# Properties predicted by machine learning for possibly hypothetical materials (not calculations)

When CaMg2AsN (space group Imma) is calculated with ML-r2SCAN+rVV10 shifted to the HSE06 gap, the direct absorption coefficient at 589 nm is 3.5 per μm.
We ran ML-r2SCAN on ZrRh3 (space group Pm-3m) and found that its unscreened Drude plasma frequency ħω_p is 6.21 eV.
When RhMgF6 (space group R-3) is calculated with ML-r2SCAN shifted to the HSE06 gap, the predicted excess of the optical onset over the energy gap is 0.044 eV.
When PtTaSb (space group I4mm) is calculated with ML-r2SCAN, the fraction of incident sunlight absorbed by an opaque specimen is 47.3 %.
We ran ML-r2SCAN on TaAlO4 (space group P2_1/c) and found that its C11 is 356 GPa.
We ran ML-r2SCAN on the (111) surface of Cs4Sr3F10 (space group Cmce) and found that its isotropic surface stress f (tensile positive) is 0.22 N/m.
We ran ML-r2SCAN on the (0001) surface of Er2SrO6 (space group P-31m) and found that its isotropic surface stress f (tensile positive) is -0.59 N/m.
When Mg6Hf3YAs4 (space group C2/m) is calculated with ML-r2SCAN, the average interband dielectric loss factor ε″ over the 800–2500 nm band is 24.5.
We ran ML-r2SCAN on Na2TeO3 (space group P2_1/c) and found that its Debye-averaged speed of sound is 2.77 km/s.
We ran ML-r2SCAN on Sn3Rh2FeScMg2 (space group Amm2) and found that its predicted band-gap energy (incl. SOC) is 0.00 eV.
We ran ML-r2SCAN on VTa2Si6 (space group C222) and found that its width of the hyperbolic frequency range is 0.000 eV.
We ran ML-r2SCAN on CaAuRh4 (space group Pmma) and found that its fraction of incident sunlight absorbed by an opaque specimen is 29.3 %.